Estimated by a model fitted to DFT

Crystal  Symmetry  Case  Functional  Remark  Result
monoclinic HfO2  -  Mn interstitial beside Ba substituting for Hf  ML-predicted HSE06  shallow levels aren't counted  location of ε(+3/+2) above the valence band edge 1.21 eV
alpha-quartz GeO2  -  La in place of one Ge atom paired with a Ge vacancy  ML-HSE06  shallow levels aren't counted  location of ε(0/-1) above the valence band edge 2.42 eV
rock-salt MgO  -  Cu on Mg's site next to La on Mg's site  ML-HSE06  shallow levels aren't counted  ε(+1/0) referenced to the valence band edge 3.21 eV
zinc-blende GaP  -  As_Ga-K_Ga complex  ML-estimated HSE06  shallow levels aren't counted  ε(+1/0) − E_V 0.31 eV
diamond cubic Si  -  Sb replacing a Si atom next to a Cu atom at an interstitial site  ML-HSE06  shallow levels aren't counted  +2/+1 charge-state transition energy above the VBM 0.63 eV
wurtzite AlN  -  interstitial Cr next to Ni at an interstitial site  ML-estimated HSE06  shallow levels aren't counted  transition level above valence band (+3/+2) 0.98 eV
wurtzite GaN  P63mc  Fe_Ga-Mn_Ga complex  ML-estimated HSE06  shallow levels aren't counted  (0/-1) level measured from the valence band maximum 1.59 eV
quartz (SiO2)  P3221  K_Si-Na_i complex  estimated HSE06  shallow levels aren't counted  +2/+1 level relative to the VBM 0.39 eV